Estimated by a model fitted to DFT

formula & symmetry & system & method & remark & result \\
\hline
diamond & - & Te in place of one C atom beside N at a C site & estimated HSE06 & shallow levels aren't counted & ε(+3/+2) − E_V 0.42 eV \\
ZrO2 & P42/nmc & Sr migration by the vacancy mechanism, tetragonal, on Zr's site, paired with a vacancy of Zr, charge -6 & ML-predicted r2SCAN & - & migration barrier 3.09 eV \\
α-Al2O3 & - & As_int with charge +1 & ML-estimated HSE06 & - & long-range migration barrier 2.14 eV \\
HfO2 & Pca21 & interstitial Li atom with Na at a site normally held by Hf as its nearest neighbour & ML-predicted HSE06 & - & binding energy (positive if they attract) (between neutral defects) 5.39 eV \\
HfZrO4 & Pc & mobile interstitial N in charge state +1, ordered ferroelectric & ML-HSE06 & - & activation energy for migration 1.61 eV \\
α-quartz SiO2 & - & F_O-Y_Si complex & ML-estimated HSE06 & shallow levels aren't counted & ε(+2/+1) − E_V 0.09 eV \\
2H-WSe2 & P63/mmc & complex of an Ag atom occupying a W site and Na substituting for W & ML-predicted HSE06 & - & complex binding energy with E_F at mid-gap 1.28 eV \\
β-Ga2O3 & - & substitutional Ge on the Ga sublattice next to W replacing a Ga atom & ML-HSE06 & - & binding energy of the +1 complex -0.05 eV \\